Estimated by a model fitted to DFT

| crystal | space group | case | method | result |
|---|---|---|---|---|
| zinc-blende ZnS | F-43m | Sc_Zn substitution paired with a Co_i interstitial | ML-predicted HSE06 | fixed-charge binding energy (q = +3) -0.79 eV |
| zircon-type ZrSiO4 | - | iron replacing a silicon atom next to substitutional strontium on the silicon sublattice | ML-predicted HSE06 | association energy for Fe_Si(+1) + Sr_Si(+1) → Fe_Si–Sr_Si(+2) 0.38 eV |
| polar orthorhombic HfO2 | - | nearest-neighbor pair of sulfur on the oxygen site and a fluorine atom occupying an oxygen site | surrogate HSE06 | binding energy (positive if they attract) (F_O(-1) + S_O(0) → F_O–S_O(-1)) 0.47 eV |
| wurtzite GaN | P63mc | nearest-neighbor pair of interstitial Na and a vacancy on the Ga site | estimated HSE06 | charge-neutral pair binding energy 3.5 eV |
| β-Si3N4 | - | complex of a Ba_Si substitution and a gallium atom occupying a silicon site | ML-predicted HSE06 | binding energy evaluated at the conduction band's bottom -1.12 eV |
| monoclinic ZrO2 | P21/c | Ba_Zr-N_i complex | ML-HSE06 | charge-conserving binding energy for Ba_Zr(0) + N_i(+3) → Ba_Zr–N_i(+3) 1.07 eV |
| zinc-blende SiGe | - | As_Si-Be_Si pair, an ordered alloy | ML-HSE06 | neutral-state association energy 1.68 eV |
| cubic In2O3 | - | Zr on the In sublattice immediately neighbouring substitutional Cl on the O site | ML-estimated HSE06 | charge-conserving binding energy for Cl_O(+1) + Zr_In(+1) → Cl_O–Zr_In(+2) -0.59 eV |